# Output of a DFT surrogate for known or invented materials

ML-DFT-r2SCAN predicts that Pu4Ba3O12 (No. 204) has a mh* of 7.0 mₑ.